ML-HSE06 predicts that Sn2SiO6 [Ibam, orthorhombic] has an estimated band-gap energy of 4.14 eV.
ML-HSE06 gives La4NbGaGe3Ir6 [P-4m2, tetragonal] an estimated band-gap energy of 0.00 eV.
ML-HSE06 gives Pu2ZrCs3S6 [C2/m, monoclinic] an estimated band-gap energy of 0.00 eV.
ML-HSE06 gives MoHg4V3Cs4Cl24 [C2, monoclinic] an estimated band-gap energy of 1.90 eV.
ML-HSE06+D3 gives SnCa3Sr12Se4S12 [Cm, monoclinic] an estimated band-gap energy of 2.45 eV.
ML-HSE06 predicts that Sn2Se3S [P-1, triclinic] has an estimated band-gap energy of 1.23 eV.
ML-HSE06 predicts that CaLiKSe2SO10 [P-1, triclinic] has an estimated band-gap energy of 6.24 eV.
ML-HSE06 predicts that MnCeCl6 [C2/m, monoclinic] has an estimated band-gap energy of 1.83 eV.
ML-HSE06 predicts that Ni3ZnSb2C2O10 [C2/c, monoclinic] has an estimated band-gap energy of 3.72 eV.
ML-HSE06 gives NaGeIO5 [C2/c, monoclinic] an estimated band-gap energy of 3.46 eV.
ML-HSE06 gives Cs2LaCuBr6 [P-3m1] an estimated band-gap energy of 3.82 eV.
ML-HSE06 gives MnS2O6 [R-3, rhombohedral] an estimated band-gap energy of 5.73 eV.